Machine-learned estimates follow: all values approximate what the named method would give, and none is a calculation or measurement. Some random noise has been added.

The ML-estimated HSE06 prediction for the complex binding energy for neutral pair from neutral constituents (positive means attraction) of Se on Ge's site next to Y on Ge's site in zinc-blende SiGe (F-43m, an ordered alloy) is 1.6 eV.
The segregation energy (dopant energy at the best interface site minus that inside the semiconductor) for the Li interstitial placed at the a-Zn₀.₇Zr₀.₃O₁.₃-on-Si(001) interface (remark: an idealized interface; a learned potential made the glass), according to ML-estimated r2SCAN, is about -1.58 eV.
This section concerns the defect in diamond-cubic germanium made by adding the Pd interstitial to a cluster of two N substituted next to a vacancy, whose interstitial trapping energy (energy before capture minus energy after, neutral charge states throughout) in ML-estimated HSE06 is about 2.50 eV.
At the ML-estimated HSE06 level, the binding energy (positive if they attract) (between neutral defects) for the bismuth-chlorine pair (Bi_Be–Cl_i) in bromellite (BeO) is about 5.1 eV.
In the ML-estimated HSE06 description of the S_i-Bi_Si complex in 4H-SiC, the binding energy (positive if they attract) (between neutral defects) is 2.1 eV.
The interface segregation energy (referenced to the dopant inside the semiconductor, negative if the best interface site attracts it) that ML-estimated r2SCAN assigns to an interstitial Ag atom at the junction of LaSi₂ and SiGe(001) (remark: an idealized interface) is -2.5 eV.
